Rough figures, taken from calculations and perturbed at random.

Checked the approximate r2SCAN+rVV10 work of separation for TaO₂ (100)/InTe (111) and got about 0.76 J/m².
With the approximate HSE06 + SOC functional, the hole barrier from the first layer into the second for the In₀.₁₂₅Ga₀.₈₇₅As₀.₅₆₂₅P₀.₄₃₇₅/InAlP (In fraction 0.375) interface, coherently strained to (001)-oriented GaAs works out to 0.8 eV.
Going by approximate r2SCAN with HSE06 band edges, the hole barrier for the AlGaN₂ (0001)/HfGa₃ interface (remark: this method failed its lab check) should be 3.15 eV.
Turning to the PrOBr (001)/RuSe₂ (100) interface (remark: 4f levels left out), the approximate r2SCAN+rVV10 with HSE06 band edges conduction offset (film less substrate) amounts to 2.3 eV.
